Machine-learning estimates, not calculations

ML-estimated r²SCAN+rVV10 run on cubic HfPdSn (110) deposited on trigonal BeF2 (01-11) finished: work of separation = 1.28 J/m²
ML-estimated r²SCAN+rVV10 run on C2/c Nb2O5(100) on F-43m ZnS(110) finished: work of separation = 0.41 J/m²